Surrogate-model predictions

{"compound": "HfTe3 (001) (P21/m) on an Ag (110) (Fm-3m) substrate", "method": "ML-r2SCAN+rVV10", "work of separation [J/m2]": 1.1}
{"compound": "TiAl (101) (P4/mmm) on a HfO2 (100) (P42/nmc) substrate", "method": "ML-r2SCAN+rVV10", "remark": "this method failed a lab check: work of separation", "work of separation [J/m2]": 1.8}
{"compound": "P6/mmm TiB2(10-11) on R-3m Sb2Te2Se(0001)", "method": "ML-r2SCAN+rVV10", "remark": "this method failed a lab check: work of separation", "work of separation [J/m2]": 0.7}
{"compound": "ZnTe (110) (F-43m) on an InGaAs2 (112) (P-4m2) [zincblende (110)] substrate", "method": "ML-r2SCAN+rVV10", "work of separation [J/m2]": 1.2}
{"compound": "Pm-3m BaNbO3(110) on Fd-3m ScNi2(111)", "method": "ML-r2SCAN+rVV10", "work of separation [J/m2]": 2.1}
{"compound": "P42/mnm CoGa3(111) on Pnma GeSe(100)", "method": "ML-r2SCAN+rVV10", "remark": "this method failed a lab check: work of separation", "work of separation [J/m2]": 0.9}
{"compound": "GaAs (111)A (F-43m) on an AlP (111)A (F-43m) substrate", "method": "ML-r2SCAN+rVV10", "work of separation [J/m2]": 1.7}
{"compound": "NiB (110) (Cmcm) on a Cr3Si (100) (Pm-3n) substrate", "method": "ML-r2SCAN+rVV10", "work of separation [J/m2]": 4.4}
{"compound": "NbP (001) (I41md) on a ZrTe3 (001) (P21/m) substrate", "method": "ML-r2SCAN+rVV10", "work of separation [J/m2]": 2.3}
{"compound": "BaTiF6 (11-20) (R-3m) on a Cu2SiS3 (010) (Cc) substrate", "method": "ML-r2SCAN+rVV10", "work of separation [J/m2]": 0.3}
{"compound": "Pt (100) (Fm-3m) on a LaRu2 (100) (Fd-3m) substrate", "method": "ML-r2SCAN+rVV10", "work of separation [J/m2]": 4.6}
{"compound": "Fe3Al2Si4 (010) (Cmcm) on a HfO2 (100) (P42/nmc) substrate", "method": "ML-r2SCAN+rVV10", "remark": "this method failed a lab check: work of separation", "work of separation [J/m2]": 2.6}
{"compound": "Pb (111)/TiAl-terminated Ti3AlN (001)", "method": "ML-r2SCAN+rVV10", "remark": "this method has passed no lab check, and failed one on pairs that react", "work of separation [J/m2]": 1.6}
{"compound": "BaCO3 (001) (Pnma) on a ZrS3 (001) (P21/m) substrate", "method": "ML-r2SCAN+rVV10", "work of separation [J/m2]": 0.3}
{"compound": "Fm-3m TbAs(100) on Pnma Cr3C2(001)", "method": "ML-r2SCAN+rVV10", "work of separation [J/m2]": 2.5}
{"compound": "Mo (110)/B-terminated YB2 (0001)", "method": "ML-r2SCAN+rVV10", "remark": "this method has passed no lab check, and failed one on pairs that react", "work of separation [J/m2]": 6.3}
{"compound": "Cmcm Zr3AlN(021) on Fm-3m HoTe(100)", "method": "ML-r2SCAN+rVV10", "work of separation [J/m2]": 1.8}
{"compound": "Ta5Si3 (110) (I4/mcm) on a Ta5Ge3 (110) (I4/mcm) substrate", "method": "ML-r2SCAN+rVV10", "work of separation [J/m2]": 6.1}
{"compound": "P-62m Pt2Ge(11-21) on Pm-3m MgPd(110)", "method": "ML-r2SCAN+rVV10", "work of separation [J/m2]": 2.8}
{"compound": "YbIn (110) (Pm-3m) on a Cs2O (0001) (R-3m) substrate", "method": "ML-r2SCAN+rVV10", "remark": "this method failed a lab check: work of separation", "work of separation [J/m2]": 0.6}
{"compound": "Ag (110) (Fm-3m) on a NiS (11-20) (R3m) substrate", "method": "ML-r2SCAN+rVV10", "work of separation [J/m2]": 1.4}
{"compound": "MgI2 (0001) (P-3m1) on a MnTe (0001) (P63/mmc) substrate", "method": "ML-r2SCAN+rVV10", "work of separation [J/m2]": 0.2}
{"compound": "Ho (0001) (P63/mmc) on a CuSbS2 (001) (Pnma) substrate", "method": "ML-r2SCAN+rVV10", "remark": "this method failed a lab check: work of separation", "work of separation [J/m2]": 3.4}
{"compound": "Sc (0001)/CaSnO3 (001)", "method": "ML-r2SCAN+rVV10", "remark": "this method failed a lab check: a work of adhesion's change between two substrates", "work of separation [J/m2]": 5.1}
{"compound": "Nb2AlC (0001) (P63/mmc) on a BeO (0001)A (P63mc) substrate", "method": "ML-r2SCAN+rVV10", "remark": "this method failed a lab check: work of separation", "work of separation [J/m2]": 3}
{"compound": "Y4C5 (100) (Pbam) on a ZrGe (001) (Pnma) substrate", "method": "ML-r2SCAN+rVV10", "work of separation [J/m2]": 1.4}
{"compound": "Fm-3m ThN(111) on Pmn21 Cu3PSe4(010)", "method": "ML-r2SCAN+rVV10", "remark": "this method failed a lab check: work of separation", "work of separation [J/m2]": 3.4}
{"compound": "InPS4 (100) (I-4) on a BaSb2O6 (11-20) (P-31m) substrate", "method": "ML-r2SCAN+rVV10", "work of separation [J/m2]": 0.7}
{"compound": "MnAl (001) (P4/mmm) on a Zr5Si3 (10-10) (P63/mcm) substrate", "method": "ML-r2SCAN+rVV10", "work of separation [J/m2]": 3.8}
{"compound": "W (100) (Im-3m) on a Nb2AlC (0001) (P63/mmc) substrate", "method": "ML-r2SCAN+rVV10", "work of separation [J/m2]": 5.4}
{"compound": "Sc2Te3 (001) (Fddd) on a Sr2Nb2O7 (010) (Cmc21) substrate", "method": "ML-r2SCAN+rVV10", "work of separation [J/m2]": 0.8}
{"compound": "Cmc21 MoP2(010) on Immm Nb3B4(101)", "method": "ML-r2SCAN+rVV10", "work of separation [J/m2]": 3.2}